Machine-learning estimates, not calculations

Crystal	Space group	System	Method	Remark	Result
tetragonal SrTiO3	I4/mcm	C on O's site next to a vacancy of Sr	ML-HSE06	shallow levels aren't counted	position of the +4/+2 level above the VBM 2.02 eV
monoclinic Ga2O3	-	interstitial C beside Mo in place of one Ga atom	ML-estimated HSE06	shallow levels aren't counted	location of ε(+4/+3) above the valence band edge 1.41 eV
bixbyite In2O3	-	N at a site normally held by O adjacent to Cd at a site normally held by In	surrogate HSE06	shallow levels aren't counted	+4/+3 level, VBM-referenced 0.84 eV
diamond cubic Si	Fd-3m	Fe on Si's site next to Zn on Si's site	surrogate HSE06	shallow levels aren't counted	position of the +1/0 level above the VBM 0.14 eV
monoclinic HfO2	P21/c	Ba on Hf's site next to interstitial N	ML-estimated HSE06	shallow levels aren't counted	E(-1/-3) − E_VBM 3.22 eV
sapphire (Al2O3)	-	interstitial O adjacent to a single As atom replacing O	ML-HSE06	shallow levels aren't counted	+3/+2 level, VBM-referenced 1.91 eV
monoclinic ZrO2	-	W in place of one Zr atom beside Ta at a Zr site	ML-estimated HSE06	shallow levels aren't counted	+1/0 level relative to the VBM 4.51 eV
hexagonal La2O3	#164	Ge atom occupying a La lattice site paired with vanadium at an interstitial site	ML-predicted HSE06 hybrid DFT	shallow levels aren't counted	(+1/0) donor level above the valence band 3.33 eV
Hf0.5Zr0.5O2 in hafnia's polar orthorhombic form, with Hf and Zr in alternate (001) planes	-	Al replacing a Hf atom paired with substitutional Si on the Zr sublattice	ML-estimated HSE06	shallow levels aren't counted	-1/-3 level relative to the VBM 5.26 eV
CaF2	Fm-3m	Cd substituting for Ca paired with Zr on the Ca site	ML-predicted HSE06	shallow levels aren't counted	thermodynamic +1/0 level above the valence band 7.23 eV
ZnTe	F-43m	substitutional Si on the Te sublattice next to the Te vacancy	estimated HSE06	shallow levels aren't counted	transition level above valence band (+2/0) 0.21 eV
wurtzite GaN	-	Ag on Ga's site next to a vacancy of Ga	ML-estimated HSE06	shallow levels aren't counted	ε(-3/-4) − E_V 2.59 eV